compound	functional	remark	result
amorphous Ga7Ge24Si3Te58Se8 (at.%)	ML-r²SCAN+D3	a learned potential made the glass	predicted band gap (tail states excluded) 1.01 eV
amorphous As54Ta46 oxynitride with 12% N	ML-r2SCAN meta-GGA	a learned potential made the glass	predicted E_gap (incl. tail states) 2.84 eV
amorphous Si0.95La0.05O1.562N0.276	ML-HSE06 hybrid DFT	a learned potential made the glass	predicted E_gap (incl. tail states) 4.83 eV
amorphous Al57Sb24Sc19 oxide	ML-HSE06 hybrid DFT	a learned potential made the glass	predicted E_gap (incl. tail states) 4.57 eV
amorphous Ga14Ge22Te26Se38 (at.%)	ML-HSE06 hybrid DFT	a learned potential made the glass	predicted band gap (tail states excluded) 1.70 eV
amorphous Ge37Sb12Se51 (at.%)	ML-r²SCAN+D3	a learned potential made the glass	predicted band gap (tail states excluded) 1.40 eV
amorphous (MgO)0.759(Ta2O5)0.149(SiO2)0.092	ML-HSE06 hybrid DFT	a learned potential made the glass	predicted E_gap (incl. tail states) 5.04 eV
amorphous Si59Al27Y14 oxide	ML-HSE06 hybrid DFT	a learned potential made the glass	predicted E_gap (incl. tail states) 5.80 eV
amorphous Si16Ga13Sb9Se62	ML-HSE06 hybrid DFT	a learned potential made the glass	predicted band gap (tail states excluded) 2.47 eV
amorphous As16Ge14Ga7Se63	ML-HSE06 hybrid DFT	a learned potential made the glass	predicted band gap (tail states excluded) 2.24 eV
amorphous Si0.53Sc0.27Y0.2O1.35N0.277	ML-HSE06 hybrid DFT	a learned potential made the glass	predicted E_gap (incl. tail states) 4.64 eV
amorphous As31Sb7Se62 (at.%)	ML-HSE06 hybrid DFT	a learned potential made the glass	predicted band gap (tail states excluded) 2.09 eV
amorphous Ge23Si19Sb8Te32S18	ML-r²SCAN+D3	a learned potential made the glass	predicted band gap (tail states excluded) 1.30 eV
amorphous As69Al24Y4Ti3 oxynitride with 28% N	ML-HSE06 hybrid DFT	a learned potential made the glass	predicted E_gap (incl. tail states) 3.44 eV
amorphous (SrO)0.681(SiO2)0.255(Al2O3)0.064	ML-HSE06 hybrid DFT	a learned potential made the glass	predicted E_gap (incl. tail states) 4.72 eV
amorphous Ga3As19S78 (at.%)	ML-HSE06 hybrid DFT	a learned potential made the glass	predicted band gap (tail states excluded) 2.72 eV
amorphous (SiO2)0.701(Ta2O5)0.299	ML-r2SCAN meta-GGA	a learned potential made the glass	predicted E_gap (incl. tail states) 4.02 eV
amorphous As10Si10Te80	ML-HSE06 hybrid DFT	a learned potential made the glass	predicted band gap (tail states excluded) 1.32 eV
amorphous Ga27Se48S25 (at.%)	ML-HSE06 hybrid DFT	a learned potential made the glass	predicted band gap (tail states excluded) 1.99 eV
amorphous Ge9Si31Te47Se13 (at.%)	ML-r²SCAN+D3	a learned potential made the glass	predicted band gap (tail states excluded) 1.42 eV
amorphous Ga14Si14As18Te54 (at.%)	ML-HSE06 hybrid DFT	a learned potential made the glass	predicted band gap (tail states excluded) 1.57 eV
amorphous Ga0.72Y0.28O0.879N0.414	ML-r2SCAN meta-GGA	a learned potential made the glass	predicted E_gap (incl. tail states) 2.66 eV
amorphous Si70Ti17La13 oxide	ML-HSE06 hybrid DFT	a learned potential made the glass	predicted E_gap (incl. tail states) 4.85 eV
amorphous Al39Sb38Ta16Sc7 oxide	ML-r2SCAN meta-GGA	a learned potential made the glass	predicted E_gap (incl. tail states) 3.25 eV